Learned estimates of DFT results (not first-principles results).

FrCs3Mg4P4 (R-3m), Ge_P defect
functional: ML-r²SCAN with HSE06 band edges
remark: further charges may be stable
transition level above valence band (0/-1): 0.85 eV

K8V2O9 (P-1), v_K defect
functional: ML-r²SCAN with HSE06 band edges
remark: further charges may be stable
transition level above valence band (0/-1): 1.40 eV

BeTiAs2 (I-42d), Ti on As's site
functional: ML-DD-RSH-CAM
remark: further charges may be stable
transition level above valence band (0/-1): 0.95 eV

SrZn2S3 (P-3m1), N_S defect
functional: ML-r²SCAN with HSE06 band edges
remark: further charges may be stable
transition level above valence band (0/-1): 0.58 eV

ScSbTe3 (Pnma), N_Te defect
functional: ML-DFT-HSE06
remark: further charges may be stable
transition level above valence band (0/-1): 0.02 eV

palladous nitrate (P21/c), F_O defect
functional: ML-r²SCAN+rVV10 with HSE06 band edges
remark: further charges may be stable
transition level above valence band (0/-1): 2.08 eV

MgHgCd2Se4 (I-42m), Li_Cd defect
functional: ML-r²SCAN+rVV10 with HSE06 band edges
remark: further charges may be stable
transition level above valence band (0/-1): 0.17 eV

CaAgSbTe3 (P21/m), N on Te's site
functional: ML-DFT-HSE06
remark: further charges may be stable
transition level above valence band (0/-1): 0.00 eV